Estimates for ideal, clean interfaces

At the estimated r²SCAN+rVV10 level, Bi$_{2}$O$_{2}$Se(101) deposited on hexagonal ZnS(10-10) [4H polytype] shows a work of separation W$_{sep}$ of 0.63 J m⁻². At the estimated r²SCAN+rVV10 level, Nb$_{3}$Al$_{2}$C(110) deposited on LiPb(01-12) shows a work of separation W$_{sep}$ of 1.75 J m⁻². At the estimated r²SCAN+rVV10 level, hexagonal C(0001) deposited on TiRe(111) shows a work of separation W$_{sep}$ of 2.03 J m⁻². According to estimated r²SCAN+rVV10, ZrMo$_{2}$(110) deposited on Ru(10-10) has a work of separation W$_{sep}$ of 5.26 J m⁻². According to estimated r²SCAN+rVV10, the PtSi(111) (MnP type)–CuZn(110) interface (remark: this method has passed no lab check, and failed one on pairs that react) has a work of separation W$_{sep}$ of 2.47 J m⁻². According to estimated r²SCAN+rVV10, Bi$_{3}$Se$_{4}$(0001) deposited on TaB(001) has a work of separation W$_{sep}$ of 2.24 J m⁻². According to estimated r²SCAN+rVV10, MgPd(111) deposited on Zr(0001) has a work of separation W$_{sep}$ of 3.35 J m⁻². According to estimated r²SCAN+rVV10, Rh(100) deposited on ZrSi$_{2}$(021) has a work of separation W$_{sep}$ of 4.99 J m⁻². According to estimated r²SCAN+rVV10, SrY$_{2}$O$_{4}$(001) deposited on Rb$_{2}$TeCl$_{6}$(100) has a work of separation W$_{sep}$ of 0.42 J m⁻². At the estimated r²SCAN+rVV10 level, Sb(0001) deposited on V$_{6}$Si$_{5}$(011) shows a work of separation W$_{sep}$ of 1.33 J m⁻². At the estimated r²SCAN+rVV10 level, Fe(100) deposited on CuAl$_{2}$(101) shows a work of separation W$_{sep}$ of 3.67 J m⁻². At the estimated r²SCAN+rVV10 level, Ta$_{6}$S(001) deposited on Ir(111) shows a work of separation W$_{sep}$ of 5.66 J m⁻². At the estimated r²SCAN+rVV10 level, Ir$_{2}$Si(010) deposited on B$_{6}$As(10-11) (remark: this method failed a lab check: work of separation) shows a work of separation W$_{sep}$ of 3.73 J m⁻². At the estimated r²SCAN+rVV10 level, P6222 TaGe2(10-11) on R-3m KDyS2(10-11) (remark: this method failed a lab check: work of separation) shows a work of separation W$_{sep}$ of 0.86 J m⁻². According to estimated r²SCAN+rVV10, Sb$_{2}$Te(0001) deposited on FeB(001) has a work of separation W$_{sep}$ of 1.25 J m⁻². According to estimated r²SCAN+rVV10, NbIr$_{3}$(110) deposited on CaTiO$_{3}$(010) (remark: this method failed a lab check: work of separation) has a work of separation W$_{sep}$ of 2.25 J m⁻².